MgBe$_4$CdGa$_4$N$_8$ (Cc, #9)
functional: ML-HSE
optical permittivity ε$_{opt}$: 5.04

MgH$_8$C$_6$O$_4$ (P-1, #2)
functional: ML-r²SCAN
electronic dielectric permittivity ε$_{el}$ (r2SCAN meta-GGA): 2.47

Li$_2$NbVS$_4$ (Pmma, #51)
functional: ML-HSE
optical permittivity ε$_{opt}$: 10.2

LaSc(InO$_3$)$_2$ (R-3, #148)
functional: ML-r²SCAN
optical permittivity ε$_{opt}$: 4.18

RaS (Fm-3m, #225)
functional: ML-HSE
optical permittivity ε$_{opt}$: 4.26

PdF$_2$ (P4$_1$2$_1$2, #92)
functional: ML-HSE
optical permittivity ε$_{opt}$: 3.34

Rb$_3$Nb(O$_2$)$_4$ (I-42m, #121)
functional: ML-HSE
optical permittivity ε$_{opt}$: 2.57

CrGe2F6 (C2/c)
functional: ML-HSE
optical permittivity ε$_{opt}$: 2.50

NaAlSnP$_2$ (P-3, #147)
functional: ML-HSEsol
optical permittivity ε$_{opt}$: 8.2

C14H20O2S (P1)
functional: ML-HSE
optical permittivity ε$_{opt}$: 2.59

ErMgAsO (P4/nmm)
functional: ML-HSE
optical permittivity ε$_{opt}$: 7.31

Ca$_3$FeRhO$_6$ (R-3c, #167)
functional: ML-r²SCAN+U and HSE06
optical permittivity ε$_{opt}$: 4.59